Surrogate-model predictions

## SnSe(100) (Pnma)/Cs₂HgO₂(101) stack
surrogate r2SCAN+rVV10 results
interface separation energy: 0.23 J/m²

## B(112̄0)/Sr₃GeO(100) stack
surrogate r2SCAN+rVV10 results
interface separation energy: 2.24 J/m²

## film of Ag(001) on SrMoO₄(112)
surrogate r2SCAN+rVV10 results
remark: this method failed a lab check: a work of adhesion's change between two substrates
work of interfacial separation per unit area: 0.62 J/m²

## Ir₃Si(110)/BiI₃(011̄2) stack
surrogate r2SCAN+rVV10 results
remark: this method failed a lab check: work of separation
interface separation energy: 2.05 J/m²

## SrMg(110)/SrSnO₃(001) stack
surrogate r2SCAN+rVV10 results
remark: this method failed a lab check: work of separation
interface separation energy: 2.68 J/m²

## film of Cu(001) on LiYF₄(112)
surrogate r2SCAN+rVV10 results
remark: this method failed a lab check: a work of adhesion's change between two substrates
work of interfacial separation per unit area: 0.47 J/m²

## Hf(101̄1)/CdGeAs₂(100) stack
surrogate r2SCAN+rVV10 results
remark: this method failed a lab check: work of separation
interface separation energy: 3.02 J/m²

## PtCoO₂(011̄2)/AgInS₂(110) stack
surrogate r2SCAN+rVV10 results
remark: this method failed a lab check: work of separation
interface separation energy: 0.94 J/m²